Estimates for ideal, clean interfaces

crystal, method, remark, result
WN(10-12)/SrAgP(10-12), ML-r2SCAN+rVV10, this method failed a lab check: work of separation, ideal work of separation (W_sep) 2.7 J/m^2
monoclinic ZrO2(110)/BaGeO3(001), ML-r2SCAN+rVV10, -, ideal work of separation (W_sep) 1.3 J/m^2
Pmmn Cu3Al(021) on Fm-3m Ac(100), ML-r2SCAN+rVV10, -, ideal work of separation (W_sep) 2.6 J/m^2
NbC(110)–Ti(0001) interface, ML-r2SCAN+rVV10, "this method has passed no lab check, and failed one on pairs that react", separation work 5.5 J/m^2
TaSb2(001)/Cu3Al(100), ML-r2SCAN+rVV10, -, ideal work of separation (W_sep) 2.8 J/m^2
Immm Rb2PtS2(013) on Fm-3m NaF(100), ML-r2SCAN+rVV10, -, ideal work of separation (W_sep) 0.4 J/m^2
Zr2Ni(110)/YMg(110), ML-r2SCAN+rVV10, -, ideal work of separation (W_sep) 2.4 J/m^2
C2/m Nb6C5(110) on Pnma PdSi(101), ML-r2SCAN+rVV10, -, ideal work of separation (W_sep) 3 J/m^2
K3Sb(10-10)/GaS(0001), ML-r2SCAN+rVV10, -, ideal work of separation (W_sep) 0.3 J/m^2
V2GaC(10-10)/Na(100), ML-r2SCAN+rVV10, -, ideal work of separation (W_sep) 0.9 J/m^2
ErSb(100)/AgInSe2(110), ML-r2SCAN+rVV10, this method failed a lab check: work of separation, ideal work of separation (W_sep) 0.8 J/m^2
Ta5Si3(110)/LiCoO2(0001), ML-r2SCAN+rVV10, this method failed a lab check: work of separation, ideal work of separation (W_sep) 1.8 J/m^2